Surrogate-model predictions

Within estimated r2SCAN+rVV10, rhombohedral RbSmS<sub>2</sub>(10-14) with a cubic LaCd(110) overlayer (remark: this method failed a lab check: work of separation) is found to have a work of separation of 1.15 J/m².